Estimated by a model fitted to DFT

With estimated r2SCAN, we obtain for interstitial Hf [+1] in In0.5Ga0.5As, with In and Ga in alternate (001) planes (the real alloy is mostly random) a migration enthalpy of 1.35 eV.

Calculations on the nearest-neighbour configuration of Cd substituting for Sn and Na substituting for Sn in cassiterite (SnO2) with ML-HSE06 yield a complex binding energy with E_F at mid-gap of 0.51 eV.

Calculations on the C_N-Mn_i complex in wurtzite GaN with estimated HSE06 yield a charge-neutral pair binding energy of 2.67 eV.

Calculations on a complex of an As_O substitution and lithium substituting for gallium in beta-Ga2O3 with ML-HSE06 yield a binding energy with pair and constituents neutral of 3.7 eV.